Estimates for ideal, clean interfaces

| Compound | Method | Remark | Work of separation [J/m^2] |
|---|---|---|---|
| I41/amd YSi2(101) on Fm-3m Cu(110) | ML-predicted r2SCAN+rVV10 | - | 2.8 |
| interface between NiAl(110) and β-silicon nitride-type Si3N4(0001) | ML-predicted r2SCAN+rVV10 | this method failed its lab check | 2.11 |
| film of Ta2C(10-10) (P-3m1) on GaSb(100) (F-43m) | ML-predicted r2SCAN+rVV10 | this method failed a lab check: work of separation | 3.37 |
| film of Ca4As2O(101) (I4/mmm) on KH(100) (Fm-3m) | ML-predicted r2SCAN+rVV10 | - | 0.49 |
| interface between Au(111) and Al2SiO5(101) | ML-predicted r2SCAN+rVV10 | this method failed a lab check: a work of adhesion's change between two substrates | 0.45 |
| film of TiAl(001) (P4/mmm) on Fe4N(100) (Pm-3m) | ML-predicted r2SCAN+rVV10 | - | 4.85 |
| R-3c Ga2O3(01-12) on Fm-3m Rb2TeCl6(100) | ML-predicted r2SCAN+rVV10 | - | 0.35 |
| P4/mmm CoPt(101) on Immm Na2PtO2(011) | ML-predicted r2SCAN+rVV10 | this method failed a lab check: work of separation | 0.92 |